Predictions of a model fitted to DFT for possibly hypothetical materials (not first-principles results):

K3Cu3As2 [R-3m] by ML-r2SCAN -> birefringence δ 0.348
MgCdS2 [P3m1] by ML-r²SCAN shifted to the HSE06 gap -> estimated onset–gap separation (E_onset − E_gap) 0.033 eV
Rh6SnGa5 [Cmmm] by ML-r2SCAN -> reflectivity at 650 nm 46.7 %
La3AuS6 [P-1] by ML-r2SCAN -> arithmetic mean of the phonon frequencies 175 cm⁻¹
Rb2CsAgSe2 [Ibam] by ML-r²SCAN+SOC -> linear-in-k valence-band spin-splitting parameter 0.0000 eV Å
PaRhSbO6 [P1] by ML-r2SCAN -> vibrational Helmholtz free energy at 100 K 63.1 meV per atom
ScNiIrAl [F-43m] by ML-r2SCAN -> g(EF) 0.564 per eV per atom
Ca8La3P13 [P2_1/c] by ML-r2SCAN -> estimated Eg (direct) 1.09 eV
SrZn15S16 [P3m1] by ML-r2SCAN -> phonon contribution to the static permittivity 3.71
Ge2As2Te5(0001)/ScNbO4(010) stack by ML-r²SCAN+rVV10 -> interfacial dipole -0.20 eV
Nb3SbP6O24 [R3] by ML-r²SCAN shifted to the HSE06 gap -> long-wavelength refractive-index anisotropy 0.0181
Ba3Ga3TaSi2O14 [P321] by ML-r2SCAN -> estimated ∂Eg/∂(ln V) -4.60 eV